Surrogate-model predictions

[estimated HSE06] β-Si3N4, Au atom at an interstitial site, q = 0: kinetic barrier to long-range diffusion = 0.24 eV
[ML-estimated HSE06] AlAs, interstitial Ta atom with charge -1, zinc-blende: energy barrier for diffusion (excluding formation) = 1.79 eV
[ML-HSE06] bixbyite In2O3 [Ia-3], Ti on In's site next to interstitial C (remark: shallow levels aren't counted): +5/+3 transition level relative to the CBM (downward) = 1.2 eV
[ML-HSE06] monoclinic HfO2 [P21/c], Ba in place of one Hf atom next to Mn on the Hf site: binding energy (positive if they attract) (Ba_Hf(0) + Mn_Hf(+1) → Ba_Hf–Mn_Hf(+1)) = 1 eV
[surrogate HSE06] β-Ga2O3, Te_O substitution next to a H_i interstitial (remark: shallow levels aren't counted): position of the +3/+1 level above the VBM = 1.31 eV
[ML-predicted HSE06] corundum (Al2O3), first-neighbour pair formed by one Be atom in place of a host Al atom and Hf on the Al sublattice: binding energy (positive if they attract) (Be_Al(-1) + Hf_Al(+1) → Be_Al–Hf_Al(0)) = 0.83 eV
[ML-predicted r2SCAN] ZnO, interstitial H atoms carrying total charge -1, wurtzite: diffusion barrier = 1.03 eV
[ML-HSE06] rutile GeO2, 1NN complex of the V_O defect with the Zr_Ge substitutional defect: binding energy of the +2 complex = 0.05 eV
[ML-estimated HSE06] Hf0.5Zr0.5O2 in hafnia's polar orthorhombic form, with Hf and Zr in alternate (001) planes, C on O's site next to Cu on Zr's site: binding energy (positive if they attract) (C_O(-2) + Cu_Zr(-3) → C_O–Cu_Zr(-5)) = -0.69 eV
[ML-estimated HSE06] 4H-SiC, B on C's site next to interstitial Cl (remark: shallow levels aren't counted): transition level above valence band (+2/+1) = 0.26 eV
[surrogate HSE06] 2H-WS2, Sc_W-W_S complex: binding energy (Fermi level at the conduction band's bottom) = -0.16 eV
[ML-HSE06] wurtzite AlN, Hf_i in the +4 charge state: migration barrier = 1.87 eV
[ML-estimated HSE06] ZrO2, interstitially diffusing Cu [0], tetragonal: migration barrier = 1.43 eV
[estimated HSE06] InGaZnO4 [P2/m], Si on Zn's site next to interstitial F, an ordered alloy: binding energy (Fermi level at the valence band's top) = -0.39 eV
[ML-predicted HSE06] silicon, Nb(Si) diffusing via V(Si) with charge -1: kinetic barrier to long-range diffusion = 2.06 eV
[ML-estimated HSE06] fluorite CeO2, F_i defect immediately neighbouring Fe at a site normally held by Ce: binding energy of the +2 complex = 0.37 eV